ML-r2SCAN with HSE06 band edges predicts that a Mg vacancy in ordered MgSiSb0.5P1.5 (C2) (at the allowed chemical potentials that minimize its formation energy) (remark: further charges may be stable) has a formation energy (E_F = E_g/2) of 2.3 eV.
ML-r2SCAN+rVV10 predicts that the Ca3TeSe2 (01-11) surface (P31) has a surface energy per unit area of 0.6 J/m2.
ML-r2SCAN predicts that V2Rh3Pt3 (P-6m2) has a modulus of rigidity (G) of 118 GPa.
ML-r2SCAN predicts that the (311) surface of AgZn5Se8 (F-43m) has a surface energy per unit area of 0.3 J/m2.